Learned estimates of DFT results for possibly hypothetical materials (not first-principles results):

1. Sr3WN4 (space group Pmn21), V on W's site, in the growth that favours it most: ML-r2SCAN with HSE06 band edges (remark: further charges may be stable) defect formation energy E^f for a mid-gap Fermi level 1.47 eV
2. Ca$_{6}$GaN$_{5}$ (space group P6$_{3}$/mcm), substitutional O impurity at the N site, at the allowed chemical potentials that minimize its formation energy: ML-r2SCAN with HSE06 band edges (remark: further charges may be stable) defect formation energy E^f for a mid-gap Fermi level -0.52 eV
3. PoS$_{2}$ (space group R$\bar{3}$m), substitutional F impurity at the S site, at the allowed chemical potentials that minimize its formation energy: ML-r2SCAN with HSE06 band edges (remark: further charges may be stable) defect formation energy E^f for a mid-gap Fermi level 0.04 eV
4. Be$_{2}$TeSe (space group P$\bar{4}$m2), Se vacancy, at the allowed chemical potentials that minimize its formation energy: ML-r2SCAN with HSE06 band edges (remark: further charges may be stable) defect formation energy E^f for a mid-gap Fermi level 3.24 eV
5. dwornikite (NiSO$_{4}$·H$_{2}$O), Ni vacancy, at the allowed chemical potentials that minimize its formation energy: ML-r2SCAN with HSE06 band edges (remark: further charges may be stable) defect formation energy E^f for a mid-gap Fermi level 0.86 eV
6. RbBaSnNbO$_{6}$ (space group P6$_{3}$mc), H interstitial defect, at the allowed chemical potentials that minimize its formation energy: ML-r2SCAN with HSE06 band edges (remark: further charges may be stable) defect formation energy E^f for a mid-gap Fermi level 0.43 eV
7. dizinc pyrophosphate (space group C2/m), substitutional Al impurity at the Zn site, at the allowed chemical potentials that minimize its formation energy: ML-r2SCAN with HSE06 band edges (remark: further charges may be stable) defect formation energy E^f for a mid-gap Fermi level 0.13 eV
8. Ba$_{4}$PtZr$_{2}$O$_{10}$ (space group Cmce), Zr vacancy, at the allowed chemical potentials that minimize its formation energy: ML-r2SCAN with HSE06 band edges (remark: further charges may be stable) defect formation energy E^f for a mid-gap Fermi level 0.74 eV
9. Ag$_{2}$CdGeTe$_{3}$Se (space group Cm), N interstitial defect: an ML model of the study of a defect (r2SCAN+rVV10, against HSE06's band edges) (remark: further charges may be stable) formation energy of the defect with the Fermi level at mid-gap, under growth conditions that favour it 3.44 eV
10. LaMg$_{3}$Bi$_{3}$ (space group R$\bar{3}$), substitutional Te impurity at the Bi site, at the allowed chemical potentials that minimize its formation energy: ML-r2SCAN+rVV10 with HSE06 band edges (remark: further charges may be stable) defect formation energy E^f for a mid-gap Fermi level 0.36 eV
11. Zr$_{3}$SiO$_{8}$ (space group I$\bar{4}$2m), substitutional Rh impurity at the Si site, at the allowed chemical potentials that minimize its formation energy: ML-r2SCAN with HSE06 band edges (remark: further charges may be stable) defect formation energy E^f for a mid-gap Fermi level 1.13 eV
12. Zn$_{4}$Sb$_{2}$O$_{9}$ (space group P$\bar{3}$c1), substitutional W impurity at the Zn site, at the allowed chemical potentials that minimize its formation energy: ML-r2SCAN with HSE06 band edges (remark: further charges may be stable) defect formation energy E^f for a mid-gap Fermi level -0.75 eV
13. magnesium aluminium oxide (space group Pnma), substitutional F impurity at the O site, at the allowed chemical potentials that minimize its formation energy: ML-r2SCAN with HSE06 band edges (remark: further charges may be stable) defect formation energy E^f for a mid-gap Fermi level -0.17 eV
14. Ba2Mg3F10 (space group C2/m), interstitial H, in the growth that favours it most: ML-r2SCAN with HSE06 band edges (remark: further charges may be stable) defect formation energy E^f for a mid-gap Fermi level 1.28 eV
15. dicalcium stannide (space group Pnma), substitutional Pm impurity at the Ca site, at the allowed chemical potentials that minimize its formation energy: ML-r2SCAN with HSE06 band edges (remark: further charges may be stable) defect formation energy E^f for a mid-gap Fermi level 0.09 eV
16. InSbSe$_{3}$ (space group Pnma), substitutional Cd impurity at the In site: an ML model of the study of a defect (r2SCAN, against HSE06's band edges) (remark: further charges may be stable) formation energy of the defect with the Fermi level at mid-gap, under growth conditions that favour it 0.29 eV
17. Zn2SiO4 (space group Pbca), Al on Si's site: an ML model of the study of a defect (r2SCAN, against HSE06's band edges, with one trapped carrier's self-interaction removed) (remark: further charges may be stable) formation energy of the defect with the Fermi level at mid-gap, under growth conditions that favour it 1.51 eV
18. Al$_{16}$In$_{3}$GaAs$_{20}$ (space group C2), Al vacancy, at the allowed chemical potentials that minimize its formation energy: ML-r2SCAN+rVV10 with HSE06 band edges (remark: further charges may be stable) defect formation energy E^f for a mid-gap Fermi level 2.66 eV
19. Pb$_{2}$CeFeO$_{6}$ (space group R3), Fe antisite on the Pb site, at the allowed chemical potentials that minimize its formation energy: ML-r2SCAN with HSE06 band edges (remark: further charges may be stable) defect formation energy E^f for a mid-gap Fermi level 1.10 eV
20. tetraboron carbide (space group Cm), Cu interstitial defect: an ML model of the study of a defect (r2SCAN, against HSE06's band edges) (remark: further charges may be stable) formation energy of the defect with the Fermi level at mid-gap, under growth conditions that favour it 4.31 eV
21. cadmium(II) selenide (space group F$\bar{4}$3m), H interstitial defect: an ML model of the study of a defect (r2SCAN, against HSE06's band edges) (remark: further charges may be stable) formation energy of the defect with the Fermi level at mid-gap, under growth conditions that favour it 1.34 eV
22. HfS2 (space group P-3m1), Fe on Hf's site, in the growth that favours it most: ML-r2SCAN+rVV10 with HSE06 band edges (remark: further charges may be stable) defect formation energy E^f for a mid-gap Fermi level 1.33 eV
23. LaAgOTe (space group P4/nmm), interstitial H: an ML model of the study of a defect (r2SCAN+rVV10, against HSE06's band edges) (remark: further charges may be stable) formation energy of the defect with the Fermi level at mid-gap, under growth conditions that favour it 1.87 eV
24. RhPSe (space group P213), N on Se's site, in the growth that favours it most: ML-r2SCAN with HSE06 band edges (remark: further charges may be stable) defect formation energy E^f for a mid-gap Fermi level 3.21 eV